Machine-learned estimates follow: all values approximate what the named method would give, and none is a calculation or measurement. Some random noise has been added.

For substitutional Ti on the Al site in the first coordination shell of the Hf-on-La substitution in LaAlO3 (R-3c), the estimated HSE06 neutral complex binding energy is 0.5 eV.
For the pair binding energy (energy of the isolated neutral defects minus that of the neutral pair) for a defect pair in GaSb with a vacancy left by a missing Ga atom next to substitutional vanadium on the Ga site, the estimated HSE06 value is 0.6 eV.
As for the nearest-neighbour configuration of the vanadium-on-W substitution and a single Sc interstitial in bulk 2H-WSe2, the binding energy (neutral pair relative to its separate neutral parts, positive if bound) with estimated HSE06 comes out at 1.9 eV.
The estimated HSE06 complex binding energy (sum of the two neutral formation energies minus that of the neutral pair) for one Cr atom in an interstitial position immediately neighbouring interstitial F in WS2 (P63/mmc) is 2.5 eV.
In this work, the pair binding energy for the first-neighbour pair formed by a vacant O site and a vacancy left by a missing Ti atom in anatase TiO2 (remark: all defects neutral) at the estimated HSE06 level is 5.3 eV.
For the association energy (energy released on pairing, with all species neutral) of an interstitial Au atom in the first coordination shell of the Au_i defect in bulk hexagonal BN, estimated HSE06 yields 1.28 eV.
For reference, the estimated HSE06 association energy (energy released on pairing, with all species neutral) for the C_i defect directly beside an interstitial S atom in ZrO2 (P21/c) is 1.38 eV.
The estimated HSE06 prediction for the pairing energy (isolated neutral defects minus neutral pair, positive if bound) of vanadium at an interstitial site and an interstitial Ti atom side by side in rock-salt MgO is 4.7 eV.
The binding energy (neutral pair relative to its separate neutral parts, positive if bound) that estimated HSE06 assigns to a single Br atom replacing O with an extra Mo atom between lattice sites as its nearest neighbour in SnO2 (P42/mnm) is about -0.2 eV.
Entry for Fe on the Te sublattice and the C adatom on neighbouring sites in monolayer MoTe2 (remark: all defects neutral): estimated HSE06 pair binding energy = about 2.1 eV.
For reference, the estimated HSE06 defect-pair binding energy (all species neutral, positive for attraction) for the nearest-neighbour pair of the Cl_As substitutional defect and one S atom in an interstitial position in AlAs (F-43m) is 3.27 eV.
The pair binding energy (neutral charge states, negative if unbound) obtained with estimated HSE06 for θ-Al2O3 with the Mo_Al substitutional defect sitting right next to Be substituting for Al is 2.28 eV.
According to estimated HSE06, the binding energy (cost of moving the two defects far apart, all species neutral) for one Ta atom in an interstitial position paired with one Ga atom in place of a host Al atom at nearest-neighbour distance in AlAs (F-43m) equals about 0.7 eV.
Estimated HSE06 pairwise binding energy for a defect pair in monoclinic ZrO2 with an interstitial Ru atom next to a single Li atom replacing Zr (remark: all defects neutral): 5.6 eV.
We consider the H_C substitutional defect immediately neighbouring a single S atom replacing C in 4H-SiC, for which the estimated HSE06 pair binding energy (neutral charge states, negative if unbound) is 3.9 eV.
